Surrogate-model predictions for possibly hypothetical materials (not simulated directly)

We ran ML-r2SCAN+U on LiMg7GeV15O32 (space group P1) and found that its heat of formation is -2.61 eV per atom.

We ran ML-r2SCAN+U on TmVW2O8 (space group C2) (remark: 4f levels left out) and found that its predicted energy band gap is 0.99 eV.

When the (10$\bar{1}$4) surface of KNbN$_2$ (space group R$\bar{3}$m, No. 166) is calculated with ML-r2SCAN+rVV10, the surface energy γ is 0.68 J m⁻².

When amorphous Si47Sr29Te15Al9 oxide is calculated with ML-DFT (r2SCAN) (remark: a learned potential made the glass), the ΔE$_f$ is -2.84 eV per atom.

When Cu$_6$ZnAl$_3$ (space group R$\bar{3}$m, No. 166) is calculated with ML-DFT (r2SCAN), the heat of formation is -0.17 eV per atom.

When WIr$_7$ (space group C2/m, No. 12) is calculated with ML-DFT (r2SCAN), the bulk modulus B$_0$ is 367 GPa.

We ran ML-r2SCAN on a learned potential's paths on Li migration by the vacancy mechanism in LiNbO3 (space group R3c) (charge: 1, path: the easiest) and found that its diffusion barrier is 1.25 eV.

We ran ML-r2SCAN+rVV10 on the (011) surface of Sn(OH)Br (space group P212121) and found that its valence band maximum below the vacuum level is 6.04 eV.

We ran an ML model of the study of adsorption in HSE06 (starting from r2SCAN's structures) on the (1 1 $\bar{3}$) surface of Rb$_2$SrZn$_2$O$_4$ (space group C2/m, No. 12) and found that its HSE06 adsorption energy of OH is 0.92 eV.

We ran ML-hybrid DFT (HSE06) on amorphous Si$_{0.58}$Sc$_{0.31}$Al$_{0.11}$O$_{1.07}$N$_{0.48}$ (remark: a learned potential made the glass) and found that its predicted bandgap energy with band tails included is 4.27 eV.

When amorphous SiO2/HfO2 with an oxide layer of 75% Ga and 25% Ce is calculated with ML-DFT (r2SCAN) (remark: a learned potential made the glass; this method failed a lab check; the HfO2 is largely crystalline), the gate threshold voltage shift is -0.109 V.

We ran ML-r2SCAN+rVV10 on Nb2SiO7 (space group C2) and found that its heat of formation is -2.94 eV per atom.